Wherever a method is named below, the value is a machine-learned estimate of what it would give, not a calculation or measurement. Some random noise has been added.

For the pairwise binding energy of a defect pair in zinc-blende CdTe with an interstitial Mn atom next to one N atom in place of a host Te atom (remark: all defects neutral), ML-estimated HSE06 yields about 3.1 eV.
At the ML-estimated HSE06 level, the binding energy for the first-neighbour pair formed by the Y-on-B substitution and interstitial Ag in bulk hexagonal BN (remark: all defects neutral) is about 2.17 eV.
For the defect-pair binding energy (all species neutral, positive for attraction) of an added B atom on top of the layer adjacent to the Ga_W substitutional defect in monolayer WS2, ML-estimated HSE06 yields 3.9 eV.
For the pairing energy (isolated neutral defects minus neutral pair, positive if bound) of the centre in bulk 2H-MoS2 resulting from the capture of an interstitial Li atom by an empty Mo lattice site, ML-estimated HSE06 yields 2.0 eV.
We report the ML-estimated HSE06 binding energy for N at a site normally held by O immediately neighbouring one Fe atom in an interstitial position in wurtzite ZnO (remark: all defects neutral) as about 2.5 eV.
According to ML-estimated HSE06, the pair binding strength (energy by which the neutral pair lies below its separate neutral constituents) for the nearest-neighbour configuration of a vacant Ge site and Zr at a site normally held by Ge in quartz-type GeO2 equals 3.19 eV.
Applied to the H_i defect in the first coordination shell of Hf occupying one B site in bulk hexagonal BN, ML-estimated HSE06 gives the neutral binding energy (referenced to the two isolated neutral defects, positive if pairing is favoured) as 1.8 eV.
At the ML-estimated HSE06 level, the defect binding energy (pair and separate parts all uncharged, positive means bound) for a vacancy left by a missing Hf atom with substitutional Au on the Si site as its nearest neighbour in HfSiO4 is about 3.4 eV.
Our ML-estimated HSE06 estimate of the defect-defect binding energy for the first-neighbour pair formed by C at a site normally held by P and Se on the P sublattice in zinc-blende GaP (remark: all defects neutral) is 2.0 eV.
Going by ML-estimated HSE06, the binding energy (separated minus paired, all defects neutral) for substitutional Bi on the O site directly beside interstitial Nb in quartz-type GeO2 should be 1.5 eV.
Here the binding energy (separated minus paired, all defects neutral) for the W-on-La substitution paired with Li at an interstitial site at nearest-neighbour distance in LaAlO3 (R-3c) is given by ML-estimated HSE06 as about 2.80 eV.
We consider the first-neighbour pair formed by an interstitial H atom and As occupying one Zn site in crystalline InGaZnO4, with Ga and Zn ordered in rows, for which the ML-estimated HSE06 association energy (energy released on pairing, with all species neutral) is 1.5 eV.
The ML-estimated HSE06 data give the binding energy (cost of moving the two defects far apart, all species neutral) for C on the Ca sublattice with a single Al interstitial as its nearest neighbour in CaF2 as 4.3 eV.
The pair binding energy (energy of the isolated neutral defects minus that of the neutral pair) obtained with ML-estimated HSE06 for the first-neighbour pair formed by substitutional Al and substitutional Sr in C is 3.5 eV.
For the As-on-Hf substitution in the first coordination shell of the Mo interstitial in HfSiO4, the neutral binding energy (referenced to the two isolated neutral defects, positive if pairing is favoured) expected from ML-estimated HSE06 is 3.62 eV.
For a defect pair in bixbyite Sc2O3 with the O_i defect next to P at a site normally held by O, the binding energy (neutral pair relative to its separate neutral parts, positive if bound) at the ML-estimated HSE06 level of theory is about 2.4 eV.
With ML-estimated HSE06, the binding energy (separated minus paired, all defects neutral) for the Pt_i defect next to the Ta_Zr substitutional defect in ZrO2 is about 0.5 eV.
